Estimated by a model fitted to DFT

ML-predicted r²SCAN+rVV10 predicts that a SrTl(111)/Li(111) junction has a work of interfacial separation of 1.3 J m-2.
ML-predicted r²SCAN+rVV10 predicts that a TiSi2(010) [Fddd]/Ag(100) junction has a work of interfacial separation of 2 J m-2.